YMnZn12Ag12 [R3m] by ML-r2SCAN -> estimated band gap 0.00 eV